## CaSnO2S in P4mm
ML-hybrid DFT (HSE06) results
predicted band gap: 1.89 eV

## RbNiAsO4 in R-3, (11-20) surface
ML-DFT (r2SCAN) results
adsorption energy of S by r2SCAN: 0.04 eV

## SrMg2N2 in P-3m1, point defect Si_N
ML-r²SCAN with HSE06 band edges results
remark: further charges may be stable
transition level above valence band (0/-1): 1.82 eV

## Sc2GeO5(1 0 0) surface in Cmc21
ML-DFT (r2SCAN) results
surface energy: 1.05 J/m2

## Ta4Pd4C3(0001) surface in R-3m
ML-DFT (r2SCAN) results
work function: 4.22 eV

## RbCu2Ga3O6 in R-3m
ML-r²SCAN, quasi-harmonic to first order results
mean linear thermal expansion at 300 K by r2SCAN: 9.0 10⁻⁶/K

## a-Si23.9Bi15.3O40.7N20.1
ML-DFT (r2SCAN) results
remark: a learned potential made the glass
static dielectric constant: 12.9

## Sc4PTe4 in I4/m
ML-r²SCAN+rVV10 results
shear modulus: 35.2 GPa

## 4H-SiC (000-1)/Hf3Rh5 interface
ML-r²SCAN with HSE06 band edges results
remark: this method failed a lab check
electron barrier: 1.27 eV

## KMg3AgO4 in P-1, for T = 300 K
ML-DFT (r2SCAN) results
isotopically pure lattice thermal conductivity: 4.2 W/(m K)

## ordered Mg0.75Cd0.25S in Cmmm
ML-hybrid DFT (HSE06) results
predicted band gap: 2.89 eV

## Hf3Ti2Nb4B6C6 in P4mm
ML-DFT (r2SCAN) results
predicted band gap: 0.00 eV

## In0.4375Al0.5625Sb0.1875P0.8125/Al0.625Ga0.375As0.8125Sb0.1875 heterojunction, (110) orientation, at the in-plane lattice constant of AlAs0.8125P0.1875
ML-HSE06 + SOC results
remark: this method failed a lab check
hole barrier from the first layer into the second: -0.28 eV

## Ge14H12ClGdO in Pc
ML-r²SCAN+rVV10 results
hole mass: 0.82 m_e

## Cs4PtTe in P4/mmm
ML-DFT (r2SCAN) results
mean electron effective mass: 0.52 m_e

## ordered Sr0.5Ca0.5Au2O4 in I-4
ML-hybrid DFT (HSE06) results
predicted band gap: 3.24 eV